Zr3ThH3N4F [Pm]
functional: ML-r2SCAN+rVV10
electron effective mass: 1.02 m_e

NiCu3Hf2O10 [P1]
functional: ML-r2SCANh
static dielectric constant: 18.9

Al19Cu8Hf3 [P6_3/mmc], (10-10) slab
functional: ML-r2SCAN
work function: 4.29 eV

InFeCa2O5 [Cmc2_1]
functional: ML-r2SCAN+U
hole mass: 4.0 m_e